# ML estimates for possibly hypothetical materials (not first-principles results)

Hf-Os-Zn compound Hf2OsZn (Fm-3m, No. 225)
functional: ML-r2SCAN
plasma frequency: 3.11 eV

Mn8Ir3PdPt4O32 (P3m1)
functional: ML-r2SCAN
plasma frequency: 0.79 eV

Ca-In-Sn compound CaIn4Sn6 (I-42m, No. 121)
functional: ML-r2SCAN
plasma frequency: 4.02 eV

zirconium aluminum gallium oxide Zr3Al8Ga21O24 (P6_3/mmc, No. 194)
functional: ML-r2SCAN
plasma frequency: 2.19 eV

Cr-Pd-Zn compound CrPd6Zn5 (Cmmm, No. 65)
functional: ML-r2SCAN
plasma frequency: 3.36 eV

Al2VRh (Pm)
functional: ML-r2SCAN
plasma frequency: 2.18 eV

Fe5B2P (I4/mcm, No. 140)
functional: ML-r2SCAN
plasma frequency: 3.29 eV

Hf6PtIn2 (P-62m)
functional: ML-r2SCAN
plasma frequency: 3.78 eV

PaSc3 (P63/mmc)
functional: ML-r2SCAN
plasma frequency: 2.70 eV

W-Rh-Ir compound W2Rh3Ir3 (P-6m2, No. 187)
functional: ML-r2SCAN
plasma frequency: 4.58 eV

Al-Pd-Rh compound AlPdRh (Imm2, No. 44)
functional: ML-r2SCAN
plasma frequency: 4.77 eV

Sr-Y-Au compound SrY2Au (R-3m, No. 166)
functional: ML-r2SCAN
plasma frequency: 2.34 eV

Ir-Li-Au compound IrLi2Au (P4/mmm, No. 123)
functional: ML-r2SCAN
plasma frequency: 6.52 eV

Cr2BeSiB2 (Amm2, No. 38)
functional: ML-r2SCAN
plasma frequency: 2.01 eV

hafnium cobalt germanide Hf2Co3Ge (P6_3/mmc, No. 194)
functional: ML-r2SCAN
plasma frequency: 2.63 eV

YbHgSb (P63/mmc)
functional: ML-r2SCAN
plasma frequency: 1.59 eV

Y13Co2 (P-1)
functional: ML-r2SCAN
plasma frequency: 1.26 eV

Ba-Sr-Ca compound BaSr3Ca4 (Pmn2_1, No. 31)
functional: ML-r2SCAN
plasma frequency: 1.73 eV

Ca-Au compound Ca4Au (Fdd2, No. 43)
functional: ML-r2SCAN
plasma frequency: 2.76 eV

Ta8Al8Ni3Ag3C4 (P4/mmm, No. 123)
functional: ML-r2SCAN
plasma frequency: 2.78 eV

Sr-W compound Sr5W9 (Pca2_1, No. 29)
functional: ML-r2SCAN
plasma frequency: 2.47 eV

titanium gallium silicide TiGa3Si2 (Pmmn, No. 59)
functional: ML-r2SCAN, from the Fermi surface
mean plasma energy ħω_p: 4.32 eV

Sr3Zn3Si (C2/m)
functional: ML-r2SCAN
plasma frequency: 2.49 eV

rhodium aluminum boride Rh2AlB2 (Cmmm, No. 65)
functional: ML-r2SCAN
plasma frequency: 5.08 eV

MoP4Ir6Pd2Pt2 (I41md)
functional: ML-r2SCAN
plasma frequency: 3.42 eV

lanthanum rhodium phosphide La2Rh4P3 (P-62m, No. 189)
functional: ML-r2SCAN
plasma frequency: 2.44 eV

barium gallium palladium oxide BaGa12Pd3O3 (I4/mcm, No. 140)
functional: ML-r2SCAN
plasma frequency: 3.15 eV

Hf-Ag-Zn compound HfAg2Zn3 (P4/mmm, No. 123)
functional: ML-r2SCAN
plasma frequency: 5.80 eV

Sc-Hf-Co-Al compound ScHfCo2Al4 (Amm2, No. 38)
functional: ML-r2SCAN
plasma frequency: 3.51 eV

Ba-Sr-Ir-Pt compound Ba2Sr6IrPt (Fm-3m, No. 225)
functional: ML-r2SCAN
plasma frequency: 2.54 eV

V-Cr-Fe compound VCr14Fe (Cmmm, No. 65)
functional: ML-r2SCAN
plasma frequency: 2.64 eV

hafnium germanide HfGe (P2_12_12_1, No. 19)
functional: ML-r2SCAN
plasma frequency: 2.18 eV